Rough figures, taken from calculations and perturbed at random.

In the approximate DFT-HSE06 description of O incorporated on the As sublattice at the Al₀.₅Ga₀.₅As-on-GaAs(001) interface (1.56×10¹⁴ atoms/cm²), the dopant energy at the interface relative to that in bulk GaAs is -1.01 eV.
We report the approximate DFT-HSE06 charge-state transition level (+/0) referenced to the VBM for a silicon antisite on the hafnium site next to a titanium-for-hafnium substitution (Si_{Hf}–Ti_{Hf}) in hafnon (hafnium silicate) as 0.93 eV.
This section concerns Re migration by the vacancy mechanism in Ir (Fm-3m, fcc, on Ir's site, paired with a vacancy of Ir), whose formation energy of a vacancy in approximate DFT-r2SCAN is about 1.8 eV.
Approximate DFT-r2SCAN puts the upper-bound migration energy Em parallel to the (1 0 0) plane for C migration by the vacancy mechanism in Al2O3 (C2/m, θ-phase, on O's site, paired with a vacancy of O, charge 0) (remark: r2SCAN's barrier changed by +0.39 eV from the smaller supercell to the larger, so it may not be converged in the cell's size) at 3.51 eV.
For the dopant energy at the interface relative to that in bulk Si₀.₅Ge₀.₅ of Bi_Ge or Bi_Si at the Si₀.₅Ge₀.₅/Si(001) interface (0.84×10¹⁴ atoms/cm²) (remark: the alloy is an ordered stand-in), approximate DFT-r2SCAN yields -0.09 eV.
Modelling Te in place of Si at the interface of GaP on Si(001) (0.84×10¹⁴ per cm²) with approximate DFT-r2SCAN, one finds that the E_seg (from bulk Si) is -0.1 eV.
What does approximate DFT-HSE06 give for the binding energy Eb (neutral pair from neutral constituents, positive means attraction) of Ca on Al's site next to Hf on Al's site in α-Al2O3 (R-3c)? about 6.42 eV.
System: Fdd2 Ag2O3(010) on F-43m AlP(100); functional: approximate r2SCAN+rVV10 with HSE06 band edges; conduction band discontinuity ΔEc (positive if higher in Ag₂O₃): about -1.10 eV.
Our approximate r2SCAN+rVV10 with HSE06 band edges estimate of the valence band discontinuity ΔEv (positive if higher in SiO₂) for the SiO₂(101) (I4̄2d)/Ba₃V₂O₈(0001) interface is -7.06 eV.
Entry for Fd-3m Si(100) on Pm-3m PbTiO3(100): approximate r2SCAN+rVV10 work of separation (WoS) = about 1.96 J/m2.
Here the conduction band discontinuity ΔEc (positive if higher in NiSi₃P₄) for the NiSi₃P₄(100)/Sc₂O₃(100) interface is given by approximate r2SCAN+rVV10 with HSE06 band edges as -1.18 eV.
Density functional theory with approximate r2SCAN+rVV10 with HSE06 band edges puts the conduction band discontinuity ΔEc (positive if higher in ZnTiO₃) for R-3 ZnTiO3(0001) on R3m ZrCl2(0001) at about 1.0 eV.
If you need the migration energy (Em) for three-dimensional transport for diffusion of the Ag_{Mo}-V_{Mo} complex in molybdenum (Mo) (Im3̄m, No. 229, bcc), approximate DFT-r2SCAN gives 1.2 eV.
